At the ML-HSE06 level, Ga$_{0.11}$Ge$_{0.05}$Te$_{0.84}$ glass (remark: a learned potential made the glass) shows an estimated band gap excluding tail states of 1.20 eV.

According to ML-HSE06, SiYAlTiO$_{x}$N$_{y}$ glass (Si:Y:Al:Ti = 48:34:10:8, O:N = 60:40) (remark: a learned potential made the glass) has an estimated gap with tail states of 3.51 eV.

According to ML-r2SCAN+D3, amorphous As35Ga15Se36Te14 (remark: a learned potential made the glass) has an estimated band gap excluding tail states of 1.39 eV.

According to ML-HSE06, amorphous Si64Al26Sc10 oxynitride with 30% N (remark: a learned potential made the glass) has an estimated gap with tail states of 4.33 eV.

According to ML-r2SCAN+D3, Ge$_{0.18}$Si$_{0.09}$As$_{0.29}$Te$_{0.44}$ glass (remark: a learned potential made the glass) has an estimated band gap excluding tail states of 1.10 eV.

According to ML-r2SCAN+D3, As$_{0.06}$Sb$_{0.13}$Te$_{0.74}$Se$_{0.07}$ glass (remark: a learned potential made the glass) has an estimated band gap excluding tail states of 0.87 eV.

According to ML-r2SCAN, Si$_{0.57}$Ta$_{0.43}$O$_{2.215}$ glass (remark: a learned potential made the glass) has an estimated gap with tail states of 4.04 eV.

At the ML-r2SCAN level, amorphous La52Sb34Ti14 oxide (remark: a learned potential made the glass) shows an estimated gap with tail states of 3.46 eV.

According to ML-HSE06, Sr$_{0.55}$Ga$_{0.45}$O$_{1.225}$ glass (remark: a learned potential made the glass) has an estimated gap with tail states of 4.24 eV.

At the ML-r2SCAN+D3 level, Ge$_{0.06}$As$_{0.35}$Sb$_{0.14}$Te$_{0.14}$Se$_{0.31}$ glass (remark: a learned potential made the glass) shows an estimated band gap excluding tail states of 1.35 eV.

At the ML-r2SCAN level, SiTaTiO$_{x}$N$_{y}$ glass (Si:Ta:Ti = 75:17:8, O:N = 61:39) (remark: a learned potential made the glass) shows an estimated gap with tail states of 2.11 eV.

At the ML-r2SCAN level, SiAlTiO$_{x}$N$_{y}$ glass (Si:Al:Ti = 65:28:7, O:N = 88:12) (remark: a learned potential made the glass) shows an estimated gap with tail states of 2.58 eV.

At the ML-HSE06 level, SiLaAlO$_{x}$N$_{y}$ glass (Si:La:Al = 75:21:4, O:N = 66:34) (remark: a learned potential made the glass) shows an estimated gap with tail states of 4.43 eV.

At the ML-HSE06 level, Ga$_{0.22}$As$_{0.17}$Te$_{0.61}$ glass (remark: a learned potential made the glass) shows an estimated band gap excluding tail states of 1.42 eV.

According to ML-r2SCAN, SiTaO$_{x}$N$_{y}$ glass (Si:Ta = 65:35, O:N = 90:10) (remark: a learned potential made the glass) has an estimated gap with tail states of 3.04 eV.

At the ML-HSE06 level, amorphous Sb35S65 (remark: a learned potential made the glass) shows an estimated band gap excluding tail states of 2.09 eV.

According to ML-r2SCAN+D3, Si$_{0.27}$Se$_{0.73}$ glass (remark: a learned potential made the glass) has an estimated band gap excluding tail states of 2.21 eV.

According to ML-r2SCAN+D3, Ga$_{0.08}$As$_{0.25}$Te$_{0.37}$S$_{0.3}$ glass (remark: a learned potential made the glass) has an estimated band gap excluding tail states of 1.19 eV.

According to ML-HSE06, Si$_{0.8}$Sr$_{0.2}$O$_{1.8}$ glass (remark: a learned potential made the glass) has an estimated gap with tail states of 5.43 eV.

According to ML-r2SCAN+D3, Ga$_{0.02}$Ge$_{0.09}$As$_{0.27}$Se$_{0.62}$ glass (remark: a learned potential made the glass) has an estimated band gap excluding tail states of 1.74 eV.

According to ML-r2SCAN+D3, Ge$_{0.22}$Sb$_{0.07}$Te$_{0.55}$Se$_{0.16}$ glass (remark: a learned potential made the glass) has an estimated band gap excluding tail states of 1.04 eV.

At the ML-HSE06 level, Y$_{0.52}$Al$_{0.41}$Si$_{0.07}$O$_{1.535}$ glass (remark: a learned potential made the glass) shows an estimated gap with tail states of 5.22 eV.

According to ML-r2SCAN+D3, Si$_{0.17}$As$_{0.48}$Te$_{0.09}$Se$_{0.26}$ glass (remark: a learned potential made the glass) has an estimated band gap excluding tail states of 1.54 eV.

At the ML-r2SCAN+D3 level, amorphous As52Te40Se8 (remark: a learned potential made the glass) shows an estimated band gap excluding tail states of 1.10 eV.

According to ML-HSE06, Ge$_{0.23}$As$_{0.26}$S$_{0.51}$ glass (remark: a learned potential made the glass) has an estimated band gap excluding tail states of 2.45 eV.

According to ML-r2SCAN, Si$_{0.82}$Al$_{0.12}$Sc$_{0.06}$O$_{1.91}$ glass (remark: a learned potential made the glass) has an estimated gap with tail states of 4.70 eV.

According to ML-HSE06, amorphous As92Mg8 oxide (remark: a learned potential made the glass) has an estimated gap with tail states of 4.31 eV.

At the ML-r2SCAN level, La$_{0.49}$Si$_{0.37}$Al$_{0.08}$Ti$_{0.06}$O$_{1.715}$ glass (remark: a learned potential made the glass) shows an estimated gap with tail states of 3.96 eV.

At the ML-r2SCAN+D3 level, Ga$_{0.1}$Ge$_{0.44}$As$_{0.37}$Te$_{0.09}$ glass (remark: a learned potential made the glass) shows an estimated band gap excluding tail states of 1.29 eV.

According to ML-r2SCAN, SiGaTaO$_{x}$N$_{y}$ glass (Si:Ga:Ta = 68:27:5, O:N = 74:26) (remark: a learned potential made the glass) has an estimated gap with tail states of 3.13 eV.

At the ML-r2SCAN level, a-(SiO2)0.851(TiO2)0.123(Al2O3)0.026 (remark: a learned potential made the glass) shows an estimated gap with tail states of 3.64 eV.

According to ML-HSE06, As$_{0.48}$Sb$_{0.05}$S$_{0.47}$ glass (remark: a learned potential made the glass) has an estimated band gap excluding tail states of 2.30 eV.